These calculated values have been blurred a little, so none is exact

compound; symmetry; case; theory; remark; result
4H-SiC; P63mc; As on Si's site next to C on Si's site; approximate HSE06; -; binding energy (p-type limit, EF = Ev, energy cost of separating the pair) -0.07 eV
monoclinic HfO2; P21/c; Sc–vacancy defect pair (Sc_Hf–V_O); approximate HSE06; -; binding energy (Sc_Hf[1−] + V_O[2+] -> (Sc_Hf-V_O)[1+], energy cost of separating the pair) 1.2 eV
alpha-quartz SiO2; -; Al–Cu defect pair (Al_Si–Cu_i); approximate HSE06; -; binding energy (Al_Si[1−] + Cu_i[2+] -> (Al_Si-Cu_i)[1+], energy cost of separating the pair) 2.95 eV
zincblende BAs; -; P–vacancy pair moving on the As sublattice, 1- charge state, unpaired electrons: 2; approximate HSE06; In r2SCAN the search met a form with two or more host atoms on other elements' sites, 4.1 eV under the path's top; Em (3D) 6.31 eV
HfZrO4; Pc; La on Zr's site next to N on O's site, an ordered alloy; approximate HSE06; -; binding energy (La_Zr[1−] + N_O[1−] -> (La_Zr-N_O)[2−], energy cost of separating the pair) -0.55 eV
rutile (TiO2); -; Al–Mg defect pair (Al_Ti–Mg_Ti); approximate HSE06; sensitive to the host's soft mode; binding energy (Al_Ti[1−] + Mg_Ti[2−] -> (Al_Ti-Mg_Ti)[3−], energy cost of separating the pair) 0.13 eV
alpha-CaF2; -; La–Y defect pair (La_Ca–Y_Ca); approximate HSE06; -; binding energy (La_Ca[1+] + Y_Ca[1+] -> (La_Ca-Y_Ca)[2+], energy cost of separating the pair) -0.14 eV
α-GaN; -; F–S defect pair (F_N–S_N); approximate HSE06; -; binding energy (n-type limit, EF = Ec, energy cost of separating the pair) 0.81 eV
zincblende GaAs; -; W diffusing interstitially, 2+ charge state, unpaired electrons: 2; approximate HSE06; "The search reached its limit of time before it had tried every likely hop, so a lower path is likelier than usual; If the spin changes on the way, to 4 unpaired electrons, the barrier in r2SCAN could be as low as 1.17 eV; If the spin changes on the way, to 4 unpaired electrons, the barrier in HSE06 could be as low as 1.24 eV"; Em (3D) 1.66 eV
Al2O3; R-3c; Si migration by the interstitial mechanism, corundum, charge +4; approximate HSE06; r2SCAN's barrier changed by +0.51 eV from the smaller supercell to the larger, so it may not be converged in the cell's size; Em (3D) 3.52 eV
wurtzite AlN; -; Be–S defect pair (Be_Al–S_N); approximate HSE06; -; (1+/0) level relative to the valence band maximum 0.01 eV
m-ZrO2; -; La–N defect pair (La_Zr–N_O); approximate HSE06; "the host may rearrange around La_Zr–N_O(+6); La_Zr–N_O(+6) may not be converged; the host may rearrange around La_Zr(+2)"; binding energy (Fermi level at the host's own trapped hole's level, energy cost of separating the pair) 1.5 eV